Cs2Ta4Bi2As10O39 in P1 was studied in ML-r2SCAN shifted to the HSE06 gap, where its refractive index at 589 nm equals 1.82. Ba₂IrH₅ in I4mm was studied in ML-r2SCAN shifted to the HSE06 gap, where its refractive index at 589 nm equals 1.97. BiTa7V7ReO40 in P1 was studied in ML-r2SCAN shifted to the HSE06 gap, where its refractive index at 589 nm equals 2.16. Sr₂Ca₄Mg₃Se₆S₃ in P1̄ was studied in ML-r2SCAN shifted to the HSE06 gap, where its refractive index at 589 nm equals 2.26. Within ML-r2SCAN shifted to the HSE06 gap+SOC, Ca₅ZnGa₆S₁₅ in Ama2 is found to have a refractive index at 589 nm of 2.34. Within ML-r2SCAN shifted to the HSE06 gap, Li2GaIO6 in R3 is found to have a refractive index at 589 nm of 1.91. Within ML-r2SCAN+rVV10 shifted to the HSE06 gap, B₁₁H₉N₃O in P1̄ is found to have a refractive index at 589 nm of 1.83. Within ML-r2SCAN+rVV10 shifted to the HSE06 gap, Se₁₁H₁₈Cl₃S₂NbO₂ in P1̄ is found to have a refractive index at 589 nm of 2.45.